Machine-learning estimates for real and hypothetical materials.

Within ML-r2SCAN, RaLa2O4 in Cmcm (at 300 K) is found to have a constant-volume volumetric heat capacity ρc_v of 1.95 MJ/(m³ K).

CsZrAgBi4O9 in Pc (at 300 K) was studied in ML-r²SCAN+rVV10, where its constant-volume volumetric heat capacity ρc_v equals 2.02 MJ/(m³ K).

Na₃NbO₄ in C2/m (temperature: 300 K) was studied in ML-r2SCAN, where its constant-volume volumetric heat capacity ρc_v equals 2.79 MJ/(m³ K).

Within ML-r²SCAN+rVV10, AsS₄Y in P-1 (temperature: 300 K) is found to have a constant-volume volumetric heat capacity ρc_v of 1.50 MJ/(m³ K).